The numbers that follow are not calculations or measurements: all are machine-learned estimates of what the specified method would give. Some random noise has been added.

Modelling NbCr₂ (relaxed from COD 1524739) on Si(100) with an interstitial Mo atom at the interface (remark: an idealized interface) with ML-estimated r²SCAN, one finds that the dopant segregation energy (best interface site relative to the semiconductor interior, negative if the interface is preferred) is -3.4 eV.
The predicted interfacial dopant segregation energy for the vanadium interstitial sitting between the Mo₃Si (A15) film and the Si(111) surface (remark: an idealized interface), using ML-estimated r²SCAN, is -2.0 eV.
For substitutional N at the interface that Si(100) forms with Eu (bcc) (remark: an idealized interface), the ML-estimated r²SCAN segregation energy (energy change on moving the dopant from inside the semiconductor to its most stable interface site) is -3.4 eV.
For the MoSi₂/Ge(111) interface with an extra Pd atom between lattice sites (remark: an idealized interface), the bulk-to-interface segregation energy at the ML-estimated r²SCAN level of theory is about -2.2 eV.
With exchange and correlation described by ML-estimated r²SCAN, the segregation energy (minimum dopant energy over interface sites minus its energy within the semiconductor) for one Se atom in place of a host Ge atom at the interface of RhGe (MnP type) on Ge(100) (remark: an idealized interface) is -2.9 eV.
